At the ML-r2SCAN level, AuTi2Zn in P4/mmm, tetragonal shows a plasma frequency ωp of 4.68 eV. According to ML-r2SCAN, La4AgGeO in P4/mmm has a plasma frequency ωp of 2.70 eV. According to ML-r2SCAN, InPt2Sm5 in I4/mcm, tetragonal has a plasma frequency ωp of 2.19 eV. According to ML-r2SCAN, La2Ga8NiAs4Pt in C2/m has a plasma frequency ωp of 2.81 eV. At the ML-r2SCAN level, Ir9MgPdTeW2 in P4/mmm, tetragonal shows a plasma frequency ωp of 4.06 eV. At the ML-r2SCAN+rVV10 level, Mn2NbS6 in R-3 shows a plasma frequency ωp of 1.83 eV. At the ML-r2SCAN level, LuZn3 in Pnma, orthorhombic shows a plasma frequency ωp of 4.14 eV. At the ML-r2SCAN level, ZrAlP in Fdd2 shows a plasma frequency ωp of 4.04 eV. According to ML-r2SCAN, Ga3ZrAu2 in Pmc21 has a plasma frequency ωp of 3.62 eV. According to ML-r2SCAN, SnTeTi6 in P1, triclinic has a plasma frequency ωp of 1.41 eV. At the ML-r2SCAN level, Hf6Hg3IrPd11Zn3 in P6/mmm, hexagonal shows a plasma frequency ωp of 3.18 eV. According to ML-r2SCAN, Ag3Ru4Sc in P321, trigonal has a ħω_p (r²SCAN) of 3.83 eV.